Crystal & Theory & Remark & Result \\
\hline
rhombohedral BaTiF$_6$ (11$\bar{2}$0)/InSe (0001) (P6$_3$/mmc) heterointerface & ML-r2SCAN+rVV10 with HSE06 band edges & - & valence band offset of BaTiF$_6$ with respect to InSe -4.97 eV \\
orthorhombic DyCl$_3$ (010)/monoclinic Bi$_2$In$_4$S$_9$ (100) heterointerface & ML-r2SCAN+rVV10 with HSE06 band edges & 4f levels left out & valence band offset of DyCl$_3$ with respect to Bi$_2$In$_4$S$_9$ -1.27 eV \\
cubic Li$_2$O (111)/tetragonal CuAlTe$_2$ (001) heterointerface & ML-r2SCAN+rVV10 with HSE06 band edges & - & valence band offset of Li$_2$O with respect to CuAlTe$_2$ -0.02 eV \\
tetragonal MgF$_2$ (100)/SnSe (100) (Pnma) heterointerface & ML-r2SCAN+rVV10 with HSE06 band edges & - & valence band offset of MgF$_2$ with respect to SnSe -6.73 eV \\
cubic LiBr (100)/hexagonal InGaO$_3$ (11$\bar{2}$0) heterointerface & ML-r2SCAN+rVV10 with HSE06 band edges & - & valence band offset of LiBr with respect to InGaO$_3$ 0.70 eV \\
monoclinic Ga$_2$O$_3$ (100)/tetragonal Sr$_3$SiO$_5$ (100) heterointerface & ML-r2SCAN+rVV10 with HSE06 band edges & - & valence band offset of Ga$_2$O$_3$ with respect to Sr$_3$SiO$_5$ -2.13 eV \\
trigonal CaO$_2$H$_2$ (0001)/trigonal PbSb$_2$O$_6$ (10$\bar{1}$1) heterointerface & ML-r2SCAN+rVV10 with HSE06 band edges & - & valence band offset of CaO$_2$H$_2$ with respect to PbSb$_2$O$_6$ -0.30 eV \\
cubic CsH (100)/cubic BP (100) heterointerface & ML-r2SCAN+rVV10 with HSE06 band edges & - & valence band offset of CsH with respect to BP 0.62 eV \\
cubic AlAs (110)/rhombohedral La$_4$Ti$_3$O$_{12}$ (10$\bar{1}$4) heterointerface & ML-r2SCAN+rVV10 with HSE06 band edges & - & valence band offset of AlAs with respect to La$_4$Ti$_3$O$_{12}$ 3.04 eV \\
rhombohedral MgTiO$_3$ (01$\bar{1}$2)/cubic Ca$_3$BiN (110) heterointerface & ML-r2SCAN+rVV10 with HSE06 band edges & - & valence band offset of MgTiO$_3$ with respect to Ca$_3$BiN -4.69 eV \\
Immm CsS(101) on Fd-3m Lu2Sn2O7(110) & ML-r2SCAN+rVV10 with HSE06 band edges & - & valence band offset of CsS with respect to Lu$_2$Sn$_2$O$_7$ 1.98 eV \\
cubic IrAs$_3$ (100)/rhombohedral Al$_2$O$_3$ (01$\bar{1}$2) heterointerface & ML-r2SCAN+rVV10 with HSE06 band edges & - & valence band offset of IrAs$_3$ with respect to Al$_2$O$_3$ 4.30 eV \\
SiC (110) (F$\bar{4}$3m)/tetragonal ZnSnP$_2$ (100) heterointerface, lattice match 2 & ML-r2SCAN+rVV10 with HSE06 band edges & - & valence band offset of SiC with respect to ZnSnP$_2$ -1.05 eV \\
orthorhombic LaYO$_3$ (110)/hexagonal MoS$_2$ (0001) heterointerface & ML-r2SCAN+rVV10 with HSE06 band edges & - & valence band offset of LaYO$_3$ with respect to MoS$_2$ -0.22 eV \\
tetragonal SrS$_2$ (112)/tetragonal ScVO$_4$ (100) heterointerface & ML-r2SCAN+rVV10 with HSE06 band edges & - & valence band offset of SrS$_2$ with respect to ScVO$_4$ 3.51 eV \\
cubic ZnAl$_2$S$_4$ (110)/cubic NaBr (110) heterointerface & ML-r2SCAN+rVV10 with HSE06 band edges & - & valence band offset of ZnAl$_2$S$_4$ with respect to NaBr 0.59 eV \\
cubic BaTe (100)/tetragonal ZnF$_2$ (100) heterointerface & ML-r2SCAN+rVV10 with HSE06 band edges & - & valence band offset of BaTe with respect to ZnF$_2$ 4.20 eV \\
P-6m2 InSe(0001) on P63/mmc WSe2(0001) & ML-r2SCAN+rVV10 with HSE06 band edges & - & valence band offset of InSe with respect to WSe$_2$ -0.51 eV \\
tetragonal CaHI (001)/cubic Li$_2$AgSb (100) heterointerface & ML-r2SCAN+rVV10 with HSE06 band edges & - & valence band offset of CaHI with respect to Li$_2$AgSb -4.02 eV \\
cubic MgS (100)/tetragonal ZnSiAs$_2$ (100) heterointerface & ML-r2SCAN+rVV10 with HSE06 band edges & - & valence band offset of MgS with respect to ZnSiAs$_2$ -1.11 eV \\
Fm-3m SrSe(100) on F-43m ScNiBi(110) & ML-r2SCAN+rVV10 with HSE06 band edges & - & valence band offset of SrSe with respect to ScNiBi -2.60 eV \\
cubic LiBr (110)/tetragonal SnO$_2$ (100) heterointerface & ML-r2SCAN+rVV10 with HSE06 band edges & - & valence band offset of LiBr with respect to SnO$_2$ 1.52 eV \\
tetragonal Cu$_2$ZnSnS$_4$ (001)/cubic GaAs (110) heterointerface & ML-r2SCAN+rVV10 with HSE06 band edges & - & valence band offset of Cu$_2$ZnSnS$_4$ with respect to GaAs -0.23 eV \\
Pnma YCrO3(100) on R-3 Y6WO12(11-20) & ML-r2SCAN+rVV10 with HSE06 band edges & - & valence band offset of YCrO$_3$ with respect to Y$_6$WO$_{12}$ 0.29 eV \\